La4GeTe2Se (space group P2/m) by ML-r²SCAN+rVV10 → plasma frequency 3.24 eV